formula, symmetry, functional, density of states effective mass of holes [m_e]
Li₂MgO₈P₂Sr, P-3, ML-DFT (r2SCAN), 9.9
H₂Li, C2/m, ML-DFT (r2SCAN), 2.76
AgNbRb₂S₄, P1, ML-r2SCAN+rVV10, 4.0
Mg₂N₃Nb, Ama2, ML-DFT (r2SCAN), 2.18
AgBr₆Cs₂La, Fm-3m, ML-r2SCAN+rVV10, 6.6
B₁₀H₁₆S₆, P-1, ML-r2SCAN+rVV10, 5.5
AsBr₂F₆Tl₃, C2/m, ML-DFT (r2SCAN), 2.34
Cl₈Hg₂KRu, P-1, ML-r2SCAN+rVV10, 7.2
SrBr₂·H₂O, Pnma, ML-DFT (r2SCAN), 3.05
SbCl3F2, I-4, ML-r2SCAN+rVV10, 18.0
cubic perovskite thallium manganese fluoride, -, ML-DFT (r2SCAN), 25.4
CsMnScTe₃, Cmcm, ML-r2SCAN+rVV10, 1.77